Estimates, from a fitted model

Columns: ML-estimated Debye temperature θ_D [K]; ML-estimated atomic volume [Å³]; ML-estimated rigidity modulus [gigapascals]; ML-estimated formation enthalpy [eV atom⁻¹]; ML-estimated hardness [GPa]
LaFePO₀.₉₇F₀.₀₃ (#129): 361, 16.78, 51, -2.13, 5.5
La0.7Pr0.3IrSi3 (I4mm): 376, 17.98, 68, -0.83, 6.2
NbMn₃Ho₃Sr₃O₁₆: 460, 12.32, 78, -3.06, 8.7
Li₁.₂₅K₀.₇₅Pt₃B: 236, 15.21, 46.5, -0.45, 6.5
CaRuB3: 627, 11.23, 114, -0.49, 15.1
Sn₁₃Nb: 192, 26.1, 23.1, -0.08, 1.40
Te0.494Hf0.5V0.0012H0.0048C0.96: 252, 17.10, 40.7, -0.43, 6.7
Co₂NaAs₂: 254, 16.61, 29.8, -0.36, 3.84
SnPd₂Co: 276, 14.96, 50, -0.35, 3.14
RuCrBaP₂: 323, 19.69, 49.9, -0.86, 6.1
Na3Zn2AsO6: 374, 13.24, 26.3, -1.88, 3.25
Al₃Sb₂Ru (#194): 308, 19.26, 49.4, -0.35, 4.88
Pd₂NbB₂C: 380, 10.94, 86, -0.39, 11.3
Ir₈In₉Tb₂₆: 198, 25.7, 32.6, -0.68, 3.90
Ti₂V₃.₃₄Si₀.₆₆: 458, 14.83, 75, -0.30, 9.3
TiCoMn₄Sc₄O₁₃: 539, 11.66, 64, -2.94, 7.6
BaP₂Ru₂: 322, 19.69, 54, -0.98, 6.0
LaP₂Rh₂: 356, 16.86, 72, -1.16, 6.9
Hg0.1Mn0.9Se: 200, 23.0, 17.5, -0.76, 1.42
Bi₂W: 163, 24.5, 29.2, 0.29, 1.95
Ni₂FeB₂C: 563, 8.42, 101, -0.17, 10.8
NaYbMo2O8: 370, 13.38, 38.7, -2.56, 5.3
Se₀.₀₂BiP₀.₉₈S₄: 203, 24.0, 15.5, -0.32, 1.32
In₂La: 218, 28.3, 33.2, -0.58, 2.13